In0.4375Ga0.5625As0.25P0.75/GaAs0.5Sb0.5 on In0.375Al0.625As(001)
functional: ML-HSE06 + spin-orbit coupling
remark: this method failed a lab check
valence band offset E_v(In0.4375Ga0.5625As0.25P0.75) − E_v(GaAs0.5Sb0.5): -0.64 eV

interface of AlAs1−xPx (x = 0.5625) with In0.5Al0.125Ga0.375As0.8125Sb0.1875 on In0.375Ga0.625As(001)
functional: ML-HSE06 + spin-orbit coupling
remark: this method failed a lab check
valence band offset E_v(AlAs0.4375P0.5625) − E_v(In0.5Al0.125Ga0.375As0.8125Sb0.1875): -0.84 eV

interface of InxGa1−xP (x = 0.9375) with In0.3125Ga0.6875As0.1875Sb0.8125 on InP(001)
functional: ML-HSE06 + spin-orbit coupling
remark: this method failed a lab check
valence band offset E_v(In0.9375Ga0.0625P) − E_v(In0.3125Ga0.6875As0.1875Sb0.8125): -1.22 eV

interface of Hg0.3125Mg0.6875S0.0625Se0.9375 with CdxMg1−xS (x = 0.0625) on InP(001)
functional: ML-HSE06 + spin-orbit coupling
remark: this method failed a lab check
valence band offset E_v(Hg0.3125Mg0.6875S0.0625Se0.9375) − E_v(Cd0.0625Mg0.9375S): 1.02 eV

interface of AlxGa1−xAs (x = 0.6875) with In0.25Al0.6875Ga0.0625As0.875P0.125 on GaAs(001)
functional: ML-HSE06 + spin-orbit coupling
remark: this method failed a lab check
valence band offset E_v(Al0.6875Ga0.3125As) − E_v(In0.25Al0.6875Ga0.0625As0.875P0.125): -0.03 eV

ZnS0.6875Te0.3125/GaAs on GaAs(001)
functional: ML-HSE06 + spin-orbit coupling
remark: this method failed a lab check
valence band offset E_v(ZnS0.6875Te0.3125) − E_v(GaAs): -0.53 eV

interface of InxGa1−xAs (x = 0.6875) with InxAl1−xAs (x = 0.125) on In0.0625Al0.9375As(001)
functional: ML-HSE06 + spin-orbit coupling
remark: this method failed a lab check
valence band offset E_v(In0.6875Ga0.3125As) − E_v(In0.125Al0.875As): 0.66 eV

In0.8125Ga0.1875As0.1875P0.8125/Si on InP(001)
functional: ML-HSE06 + spin-orbit coupling
remark: this method failed a lab check
valence band offset E_v(In0.8125Ga0.1875As0.1875P0.8125) − E_v(Si): -0.32 eV

interface of AlAs1−xSbx (x = 0.75) with InxGa1−xP (x = 0.6875) on GaSb(110)
functional: ML-HSE06 + spin-orbit coupling
remark: this method failed a lab check
valence band offset E_v(AlAs0.25Sb0.75) − E_v(In0.6875Ga0.3125P): 0.25 eV

interface of In0.375Al0.125Ga0.5As0.375Sb0.625 with InxAl1−xAs (x = 0.75) on InAs(001)
functional: ML-HSE06 + spin-orbit coupling
remark: this method failed a lab check
valence band offset E_v(In0.375Al0.125Ga0.5As0.375Sb0.625) − E_v(In0.75Al0.25As): 0.46 eV

interface of Si1−xGex (x = 0.28125) with GaP on ZnSe(001)
functional: ML-HSE06 + spin-orbit coupling
remark: this method failed a lab check
valence band offset E_v(Si0.71875Ge0.28125) − E_v(GaP): 0.36 eV

interface of AlN with InSb on GaN(0001)
functional: ML-HSE06 + spin-orbit coupling
remark: this method failed a lab check
valence band offset E_v(AlN) − E_v(InSb): -2.49 eV

AlAs0.5Sb0.5/MgSe on In0.5625Al0.4375As(001)
functional: ML-HSE06 + spin-orbit coupling
remark: this method failed a lab check
valence band offset E_v(AlAs0.5Sb0.5) − E_v(MgSe): 2.06 eV

interface of Zn0.125Mg0.875S0.875Se0.125 with InxGa1−xAs (x = 0.375) on GaAs(110)
functional: ML-HSE06 + spin-orbit coupling
remark: this method failed a lab check
valence band offset E_v(Zn0.125Mg0.875S0.875Se0.125) − E_v(In0.375Ga0.625As): -2.40 eV

AlAs/Si0.0625Ge0.9375 on Al0.125Ga0.875P(001)
functional: ML-HSE06 + spin-orbit coupling
remark: this method failed a lab check
valence band offset E_v(AlAs) − E_v(Si0.0625Ge0.9375): -1.24 eV

interface of Al0.75Ga0.25As0.875P0.125 with AlxGa1−xAs (x = 0.5) on GaAs(001)
functional: ML-HSE06 + spin-orbit coupling
remark: this method failed a lab check
valence band offset E_v(Al0.75Ga0.25As0.875P0.125) − E_v(Al0.5Ga0.5As): -0.20 eV